Values estimated by a neural network for materials that may not exist (not first-principles results)

## SrSn2Se3 (Pmc2_1)
ML-r2SCAN and r2SCAN+rVV10 results
static dielectric constant: 37.4

## Rb2BeCl4 (Pnma)
ML-r2SCAN+U+rVV10 results
shear modulus: 9.2 GPa

## Ti3Pd on amorphous ZrO2, with 7 O/nm² at the interface
ML-r2SCAN meta-GGA results
remark: a learned potential made the glass; this method failed a lab check
effective work function: 3.68 eV

## Ta4N (C2/c), neutral N vacancy, N-rich
ML-r2SCAN meta-GGA results
formation energy: 3.48 eV

## Yb3Tl2As7PdSe17 (P2)
ML-r2SCAN+rVV10 results
shear modulus: 12.5 GPa

## MgAl2SiO6 (Pnma), temperature: 300 K
ML-r2SCAN meta-GGA results
isotopically pure lattice thermal conductivity: 10.9 W/(m K)

## C12H16NiN2O8 (P-1)
ML-r2SCAN+rVV10 results
hole mass: 10.8 m_e

## film of Pb(001) on B-type pentoxide-structured Ta2O5(100)
ML-r2SCAN+rVV10 with HSE06 band edges results
electron barrier: 0.40 eV

## cubic GeTe(100)/ZnAl2O4(100)
ML-r2SCAN+rVV10 results
remark: this method failed a lab check
work of separation: 1.24 J/m²

## InSnSe2Br (P2_1/m)
ML-r2SCAN+rVV10 results
electron effective mass: 0.40 m_e

## Se42Sb34Ge24 glass
ML-r2SCAN+rVV10 results
remark: a learned potential made the glass
Young's modulus: 26.9 GPa

## MnPtO4 (P2_12_12), native manganese interstitial (Mn_i)
ML-r2SCAN with HSE06 band edges results
remark: further charges may be stable
transition level above valence band (+1/0): 1.63 eV

## Al2O3-Na2O glass (molar ratio 52:48)
ML-r2SCAN+rVV10 results
remark: a learned potential made the glass
Young's modulus: 74 GPa

## Mn2PtS6 (C2/m)
ML-r2SCAN+rVV10 and HSE06 results
electronic permittivity: 12.4

## β-In0.25Ga1.75O3/β-In0.5Ga1.5O3 on β-Ga2O3(010)
an ML model of a dielectric-dependent hybrid+SOC results
remark: this method failed a lab check
hole barrier from the first layer into the second: -0.07 eV

## MgF2(100)/Ge(110) stack, fit 4
ML-r2SCAN+rVV10 with HSE06 band edges results
valence offset (film less substrate): -6.85 eV

## In2O3-SnO2-ZrO2-ZnO glass (molar ratio 34.2:26.8:24.2:14.8)
ML-r2SCAN+rVV10 results
remark: a learned potential made the glass
Young's modulus: 114 GPa

## Ru2Si on InAlP2(110)
ML-r2SCAN meta-GGA results
interface energy: 0.71 J/m²

## SiO2-Y2O3-Al2O3 glass (molar ratio 62.1:22.1:15.9)
ML-r2SCAN meta-GGA results
remark: a learned potential made the glass
static dielectric constant: 9.0

## FeYTeO6 (P4_2nm)
ML-r2SCAN+U results
remark: without LO-TO splitting
highest zone-center phonon: 768 cm-1

## Sr3Au2In (P4/mmm)
ML-r2SCAN meta-GGA results
plasma frequency: 4.87 eV

## monolayer GaS on Cu3Au(111)
ML-r2SCAN+rVV10 results
unrelaxed work of separation: 0.50 J/m²

## Pr5N3Cl2O20 (P-62c)
ML-HSE06+SOC results
hole mass: 6.3 m_e

## film of Rh(111) on In2O3(0001) (corundum type)
ML-r2SCAN+rVV10 with HSE06 band edges results
electron barrier: 0.15 eV

## TiRuO4 (F-43m), native ruthenium interstitial (Ru_i)
ML-r2SCAN with HSE06 band edges results
remark: further charges may be stable
transition level above valence band (+1/0): 1.74 eV

## Y2GeCl2 (R-3m)
ML-r2SCAN+D4 results
shear modulus: 16.5 GPa

## NbS2/SnO monolayer junction
ML-r2SCAN+rVV10 results
unrelaxed work of separation: 0.30 J/m²

## Zn81Si19 glass
ML-r2SCAN meta-GGA results
remark: a learned potential made the glass
static dielectric constant: 17.1

## AlMoSbO6 (P-31c)
ML-HSE06 hybrid DFT results
static dielectric constant: 16.1

## Lu3TiNbO9 (P21)
ML-r2SCAN meta-GGA results
shear modulus: 83 GPa

## Sm3CdN (Pm-3m)
ML-HSE06 hybrid DFT results
formation energy: -0.84 eV/atom

## TaCu3 (I4/mmm), neutral copper-site vacancy (V_Cu), Cu-rich
ML-r2SCAN meta-GGA results
formation energy: 1.38 eV